Crystal	Space group	System	Theory	Remark	Result
KTa₀.₇₅Nb₀.₂₅O₃/PbTi₀.₅Ge₀.₅O₃ on SrTiO₃(001)	-	-	an ML model of a dielectric-dependent hybrid with spin–orbit coupling	this method failed a lab check	hole barrier from the first layer into the second -1.14 eV
Sc₄Tl₂Mo₃O₁₈	P2₁	-	ML-r²SCAN+U	-	formation energy -2.48 eV/atom
SiB₁₈As₃P	Pna2₁	-	ML-GW (G₀W₀@r²SCAN)	-	estimated band gap 3.09 eV
C5H9O2N	P21/c	-	ML-r2SCAN meta-GGA	-	hole mass 7.3 m_e
Zn₂Mn₃O₈	P3m1	-	ML-r²SCAN+U	-	estimated band gap 1.72 eV
bilayer SrHBr	-	-	ML-r²SCAN+rVV10	this method failed a lab check	work of separation 0.320 J/m²
La₂O₃	P3̄m1	hafnium substitutional on lanthanum, in the growth that favours it most	ML-r²SCAN with HSE06 band edges	further charges may be stable	formation energy with Fermi level in mid gap -0.39 eV
Pm3̄m CoAl(110) on P4/nmm SrHBr(001)	-	-	ML-r²SCAN+rVV10 with HSE06 band edges	this method failed a lab check	electron barrier 2.08 eV
a-Si-S (17 at.% S, balance Si)	-	-	ML-r²SCAN with HSE06's shift	a learned potential made the glass; this method failed a lab check	estimated Tauc gap 1.45 eV
MgZn₃O₄	Pmn2₁	carriers: both	ML-HSE06 with spin-orbit coupling where it matters, averaged at 300 K, over all directions	-	mean hole mass in HSE06 2.19 mₑ
Ba₃GaTiN₄	P2₁/c	-	ML-r2SCAN meta-GGA	-	shear modulus 28.7 GPa
CaAg₂SiSe₄	I222	lithium substitutional on calcium	ML-HSE06 hybrid DFT	further charges may be stable	transition level above valence band (0/-1) 0.00 eV